All results below come from a machine-learned surrogate that estimates what the named method would give; none is a calculation or measurement. Some random noise has been added.

The entry for a defect pair of the Pt interstitial and a Pt substitutional (Pt(i)–Pt(Si)) in diamond cubic Si (Fd-3m) records the surrogate HSE binding energy (positive if they attract) (between neutral defects) as 1.8 eV.
According to surrogate HSE, the binding energy (positive if they attract) (between neutral defects) for a pair made of a calcium atom occupying a nitrogen lattice site and a chlorine atom occupying an oxygen lattice site (Ca(N)–Cl(O)) in sinoite (disilicon dinitride oxide) equals 2.1 eV.
Note on a pair made of an Y vacancy defect and P incorporated on the Y sublattice in cubic O3Y2: binding energy (neutral defects, positive = bound) with surrogate HSE is 6.83 eV.
For the relaxed work of separation (cost per unit area of detaching the film, with the impurity on the more favourable face) for the Be (0001)-on-B-terminated aluminium diboride-type NbB2 (0001) interface carrying sulfur at a dose of 1.4e15 cm^-2 (remark: this method has passed no lab check, and failed one on pairs that react), the surrogate r2SCAN+rVV10 value is 1.31 J m⁻².
We consider the sulfur interstitial added to the dopant-decorated vacancy Be2V in diamond-cubic germanium, for which the surrogate HSE sequential binding energy (energy with which the preformed neutral cluster holds one further neutral interstitial) is 4.69 eV.
With surrogate r2SCAN+rVV10, the work of adhesion (energy per area to part the interface into relaxed surfaces, leaving the impurity where the energy is lower) for the Ir (001)/rutile-type RuO2 (110) interface with 8.9 oxygen atoms per square nanometre (remark: this method has passed no lab check, and failed one on pairs that react) is 1.0 J m⁻².
Method: surrogate r2SCAN+rVV10; property: work of separation; structure: the Cu (001)/litharge-type SnO (001) boundary decorated with a sheet density of 1.4e15 hydrogen atoms per cm² (remark: this method failed a lab check: a work of adhesion's change between two substrates); value: about 0.78 J m⁻².
The table lists the surrogate HSE E_b for neutral defects (positive = bound) for the Cr–Hf complex (Cr_i–Hf_i) in C-type scandia as about 0.0 eV.
Modelling the zinc interstitial at the plane of contact between YPd3 and Si (001) (remark: an idealized interface) with surrogate r²SCAN, one finds that the minimum segregation energy (interface minus semiconductor interior, at the most favourable site) is about -1.9 eV.
Q: What is the surrogate HSE binding energy (positive if they attract) (between neutral defects) for Oᵢ–Bi(O) in zinc(II) oxide? A: about 1.9 eV.
The surrogate r²SCAN result for the dopant segregation energy (positive if the dopant prefers the semiconductor interior to every interface site) of substitutional tin on the Si site at an interface site in the a-Y0.6B0.4O1.5/Si (001) stack (remark: an idealized interface; a learned potential made the glass) is -0.3 eV.
In this work, the separation energy per unit area (after relaxation, impurity kept on the side that minimizes the energy) for TiN (001) in contact with TiSi2 (111) (C49 type) across an interface containing oxygen at a dose of 1.3e15 cm^-2 (remark: not checked against measurements) at the surrogate r²SCAN level is 0.25 J m⁻².
With surrogate r²SCAN, the segregation energy for an interface between TiSi and Ge (110) containing a single manganese interstitial (remark: an idealized interface) is about -3.2 eV.
